* PoMoO5 in C2/c: ML-hybrid DFT (HSE06) (remark: without LO-TO splitting) ω_max(Γ) 951 cm-1
* Ni3Si in Pm-3m: ML-DFT (r2SCAN) (remark: without LO-TO splitting) ω_max(Γ) 347 cm-1